Learned estimates of DFT results for known or invented materials (not calculations).

formula & symmetry & theory & result \\
\hline
cubic Be6GeO8 & Fm-3m & ML-r²SCAN & combined IR intensity of all vibrational modes 12256 km/mol \\
Co2TaSbO6 & P-3 & ML-HSE & electronic part of the polarisability (α_el) 16.6 Å³ per formula unit \\